Machine-learning estimates, not calculations

* monoclinic ZrO2, Co interstitial paired with an empty O lattice site at nearest-neighbour distance: ML-predicted HSE06 (remark: shallow levels aren't counted) transition level below conduction band (+1/0) 1.15 eV
* corundum (Al2O3), nearest-neighbor pair of a chromium interstitial and beryllium replacing an aluminum atom: ML-estimated HSE06 (remark: shallow levels aren't counted) ε(-1/-2) measured down from the conduction band edge 0.11 eV
* monoclinic HfO2, B on Hf's site next to interstitial Na: estimated HSE06 (remark: shallow levels aren't counted) E_C − ε(+1/0) 4.89 eV
* bulk hexagonal BN, tantalum at a boron site beside a silicon atom occupying a boron site: ML-predicted HSE06 (remark: shallow levels aren't counted) depth of the +3/+2 level below the CBM 4.31 eV